| formula | space group | system | functional | remark | formation energy with Fermi level at valence band top (charge +1) [eV] |
|---|---|---|---|---|---|
| Ca₂PtTiO₆ | P2₁/c | platinum on the titanium site, under the most favorable growth conditions for the defect | ML-r2SCAN with HSE06 band edges | further charges may be stable | 0.0 |
| ScRhS | P2₁3 | interstitial hydrogen atom, under the most favorable growth conditions for the defect | ML-r2SCAN with HSE06 band edges | further charges may be stable | 1.1 |
| ZrS₃ | Cmcm | fluorine substitutional on sulfur, under the most favorable growth conditions for the defect | ML-r2SCAN+rVV10 with HSE06 band edges | further charges may be stable | 0.1 |
| HgZn2Te3 | Cmc21 | Te on Hg's site, in the growth that favours it most | ML-r2SCAN+rVV10 with HSE06 band edges | further charges may be stable | 1.3 |
| CaMg(CO₃)₂ | R3̄ | barium substitutional on magnesium, under the most favorable growth conditions for the defect | ML-r2SCAN with HSE06 band edges | further charges may be stable | 1.0 |
| AgAlSeS | Cc | fluorine substitutional on selenium, under the most favorable growth conditions for the defect | ML-r2SCAN with HSE06 band edges | further charges may be stable | 0.5 |
| InTeCl | Pnnm | chromium substitutional on indium, under the most favorable growth conditions for the defect | ML-r2SCAN+rVV10 with HSE06 band edges | further charges may be stable | 1.2 |
| Ga₂Se₃ | Cc | bromine substitutional on selenium, under the most favorable growth conditions for the defect | ML-r2SCAN with HSE06 band edges | further charges may be stable | -0.4 |
| tysonite LaF₃ | P3̄c1 | fluorine self-interstitial, under the most favorable growth conditions for the defect | ML-r2SCAN with HSE06 band edges | further charges may be stable | 0.9 |
| AgHg₂BiTe₄ | I4̄2m | missing bismuth atom, under the most favorable growth conditions for the defect | ML-r2SCAN+rVV10 with HSE06 band edges | further charges may be stable | 1.0 |
| Cu₂ZnSnSeTe₃ | P1 | antimony substitutional on tin, under the most favorable growth conditions for the defect | ML-r2SCAN with HSE06 band edges | further charges may be stable | 0.5 |
| monetite (CaHPO₄) | P1 | calcium on the phosphorus site, under the most favorable growth conditions for the defect | ML-r2SCAN with HSE06 band edges | further charges may be stable | 3.2 |